Estimates for ideal, clean interfaces

We ran ML-estimated r2SCAN+rVV10 on trigonal IrGe$_{4}$(0001) on a cuprite Cu$_{2}$O(111) substrate (remark: this method failed a lab check: work of separation) and found that its work of separation per unit area is 1.8 J/m^2.
When cubic ScSb(100) on a bcc Cr(100) substrate is calculated with ML-estimated r2SCAN+rVV10, the work of separation per unit area is 2.5 J/m^2.
When cubic Li$_{2}$S(110) on a M'-GdTaO$_{4}$(001) substrate is calculated with ML-estimated r2SCAN+rVV10, the work of separation per unit area is 0.9 J/m^2.
We ran ML-estimated r2SCAN+rVV10 on pyroxene-type BiGaO$_{3}$(100) on a ferroelectric orthorhombic ZrO$_{2}$(100) substrate and found that its work of separation per unit area is 2.1 J/m^2.
When hexagonal Ta$_{2}$AlC(0001) on a zircon-type NbBO$_{4}$(110) substrate is calculated with ML-estimated r2SCAN+rVV10 (remark: this method failed a lab check: work of separation), the work of separation per unit area is 3.2 J/m^2.
We ran ML-estimated r2SCAN+rVV10 on the CuPd(110)–Si-terminated Ti$_{3}$SiC$_{2}$(0001) (312 MAX structure) interface (remark: this method has passed no lab check, and failed one on pairs that react) and found that its interface separation energy is 4.1 J/m^2.
We ran ML-estimated r2SCAN+rVV10 on Cmcm YGe3(001) on R-3m RbHoS2(11-20) (remark: this method failed a lab check: work of separation) and found that its work of separation per unit area is 0.8 J/m^2.
We ran ML-estimated r2SCAN+rVV10 on tetragonal HfH$_{2}$(112) on a rhombohedral SbI$_{3}$(10$\bar{1}$1) substrate (remark: this method failed a lab check: work of separation) and found that its work of separation per unit area is 1.3 J/m^2.
We ran ML-estimated r2SCAN+rVV10 on Fd-3m LaPt2(110) on I4/mcm TiSb2(101) and found that its work of separation per unit area is 2.3 J/m^2.
We ran ML-estimated r2SCAN+rVV10 on Pm-3m LaCd(110) on Fm-3m K2Se(111) (remark: this method failed a lab check: work of separation) and found that its work of separation per unit area is 0.4 J/m^2.
When hexagonal Hf$_{5}$Ge$_{3}$(10$\bar{1}$0) on a tetragonal BaSrTi$_{2}$O$_{6}$(100) [perovskite (110)] substrate is calculated with ML-estimated r2SCAN+rVV10 (remark: this method failed a lab check: work of separation), the work of separation per unit area is 2.6 J/m^2.
We ran ML-estimated r2SCAN+rVV10 on orthorhombic VB(010) on a rhombohedral GeTe(11$\bar{2}$0) substrate (remark: this method failed a lab check: work of separation) and found that its work of separation per unit area is 3.4 J/m^2.
When hexagonal FeSn(10$\bar{1}$0) on a hexagonal SrPd$_{5}$(0001) substrate is calculated with ML-estimated r2SCAN+rVV10, the work of separation per unit area is 3.2 J/m^2.
We ran ML-estimated r2SCAN+rVV10 on tetragonal TiAl$_{3}$(101) on a cubic ScAs(100) substrate and found that its work of separation per unit area is 1.7 J/m^2.
We ran ML-estimated r2SCAN+rVV10 on the Cu(001)–V-terminated SrVO$_{3}$(001) (cubic perovskite structure) interface (remark: this method has passed no lab check, and failed one on pairs that react) and found that its interface separation energy is 1.4 J/m^2.
We ran ML-estimated r2SCAN+rVV10 on R3m MoS2(0001) on Pnma SrCaGe(001) and found that its work of separation per unit area is 0.7 J/m^2.
When monoclinic InTaO$_{4}$(110) on a rhombohedral LaAlO$_{3}$(11$\bar{2}$0) substrate is calculated with ML-estimated r2SCAN+rVV10, the work of separation per unit area is 1.7 J/m^2.
When hexagonal LaZn$_{5}$(0001) on a CaCu5-type ThIr$_{5}$(0001) substrate is calculated with ML-estimated r2SCAN+rVV10, the work of separation per unit area is 5.1 J/m^2.
We ran ML-estimated r2SCAN+rVV10 on fcc Ag(111) on a tetragonal FePt(101) substrate and found that its work of separation per unit area is 2.6 J/m^2.
When body-centered tetragonal In(101) on a rhombohedral ZnSnF$_{6}$(01$\bar{1}$2) substrate is calculated with ML-estimated r2SCAN+rVV10 (remark: this method failed a lab check: work of separation), the work of separation per unit area is 0.4 J/m^2.
We ran ML-estimated r2SCAN+rVV10 on L12 VIr$_{3}$(111) on a hexagonal CaIn$_{2}$P$_{2}$(0001) substrate (remark: this method failed a lab check: work of separation) and found that its work of separation per unit area is 2.7 J/m^2.
We ran ML-estimated r2SCAN+rVV10 on fcc Au(100) on a L12 NbIr$_{3}$(110) substrate and found that its work of separation per unit area is 3.7 J/m^2.
We ran ML-estimated r2SCAN+rVV10 on P-4m2 InGaSb2(100) [zincblende (110)] on Pm-3m Na3OCl(100) and found that its work of separation per unit area is 0.9 J/m^2.
We ran ML-estimated r2SCAN+rVV10 on cubic LaZn(100) on a tetragonal SrO$_{2}$(001) substrate (remark: this method failed a lab check: work of separation) and found that its work of separation per unit area is 6.8 J/m^2.